Machine-learning estimates, not calculations

compound & theory & remark & work of separation [J/m²] \\
\hline
Y$_{3}$Ge$_{5}$(011) (Fdd2) on Zr(10$\bar{1}$1) (P6$_{3}$/mmc) & ML-estimated r2SCAN+rVV10 & - & 3.12 \\
Cr$_{2}$AlC(0001) (P6$_{3}$/mmc) on ScPt$_{3}$(100) (Pm$\bar{3}$m) & ML-estimated r2SCAN+rVV10 & - & 5.27 \\
P63/mmc Ti2AlN(0001) on Pnma TiSi(110) & ML-estimated r2SCAN+rVV10 & - & 3.92 \\
HfB$_{12}$(110) (Fm$\bar{3}$m) on RbHoSe$_{2}$(10$\bar{1}$4) (R$\bar{3}$m) & ML-estimated r2SCAN+rVV10 & this method failed a lab check: work of separation & 1.31 \\